Learned estimates of DFT results

[ML-DFT-r2SCAN] Fe3CoNi2Ir2 (Pmmm), neutral Fe vacancy, Fe-rich: defect formation energy = 1.86 eV
[ML-DFT-r2SCAN] Ag3HfTe4 (P-43m), neutral Ag vacancy, Ag-rich: defect formation energy = 0.93 eV
[ML-DFT-r2SCAN] La2Ni4GaAl (P-3m1), neutral Ga vacancy, Ga-rich: defect formation energy = 2.62 eV
[ML-DFT-r2SCAN] calcium magnesium silicide (CaMgSi) (Pnma), neutral Si vacancy, Si-rich: defect formation energy = 2.60 eV
[ML-DFT-r2SCAN] Zr2Rh3Sn2 (R-3m), neutral Sn vacancy, Sn-rich: defect formation energy = 2.16 eV
[ML-DFT-r2SCAN] Sc2SiS (I41/amd), neutral Sc vacancy, Sc-rich: defect formation energy = 4.33 eV
[ML-DFT-r2SCAN] ZrYC (F-43m), neutral C vacancy, C-rich: defect formation energy = 2.35 eV
[ML-DFT-r2SCAN] Sm3NiAlS7 (P63), neutral S vacancy, S-rich: defect formation energy = 3.12 eV
[ML-DFT-r2SCAN] BiHg2VO6 (P21), neutral Bi vacancy, Bi-rich: defect formation energy = 6.28 eV
[ML-DFT-PBEsol] HfPd2Sr (P4/mmm), neutral Hf vacancy, Hf-rich: defect formation energy = 2.32 eV
[ML-DFT-r2SCAN] ScNb3C4 (Cmmm), neutral C vacancy, C-rich: defect formation energy = 0.14 eV
[ML-DFT-r2SCAN] ordered Sn3Te1.25Se3.75 (C2/m), neutral Sn vacancy, Sn-rich: defect formation energy = 0.81 eV
[ML-r²SCAN+rVV10] CaLaCuMnO6 (Pc), neutral Cu vacancy, Cu-rich: defect formation energy = 3.46 eV
[ML-DFT-r2SCAN] yttrium(III) selenide (Y2Se3) (Fddd), neutral Y vacancy, Y-rich: defect formation energy = 8.58 eV
[ML-r²SCAN+rVV10] In7GaSb8 (F-43m), neutral In vacancy, In-rich: defect formation energy = 2.34 eV
[ML-r²SCAN+rVV10] In3TeSe3 (C2/m), neutral Se vacancy, Se-rich: defect formation energy = 1.77 eV
[ML-r²SCAN+rVV10] BiSbTe3 (R3m), neutral Sb vacancy, Sb-rich: defect formation energy = 1.11 eV
[ML-DFT-r2SCAN] AgTaWSe6 (R3), neutral Se vacancy, Se-rich: defect formation energy = 1.61 eV
[ML-DFT-r2SCAN] Ti3Pt (P63/mmc), neutral Ti vacancy, Ti-rich: defect formation energy = 2.01 eV
[ML-r²SCAN+rVV10] Cu3NbTe3Se (R3m), neutral Cu vacancy, Cu-rich: defect formation energy = 0.86 eV
[ML-DFT-r2SCAN] Ti6AgSi (P-6m2), neutral Ti vacancy, Ti-rich: defect formation energy = 1.75 eV
[ML-DFT-r2SCAN] LaHfMg2ScTiN6 (Cc), neutral N vacancy, N-rich: defect formation energy = 3.16 eV
[ML-DFT-r2SCAN] Y10IrAl3 (P63/mmc), neutral Al vacancy, Al-rich: defect formation energy = 2.10 eV
[ML-DFT-r2SCAN] CaY2In9 (P4/mmm), neutral In vacancy, In-rich: defect formation energy = 0.61 eV